Values estimated by a neural network.

Task: estimate the ML-r²SCAN+rVV10 with HSE06 band edges result for C2/m HgCdO2(100) on C2/m BaBiO3(10-1).
Answer: valence band offset E_v(HgCdO2) − E_v(BaBiO3) -1.06 eV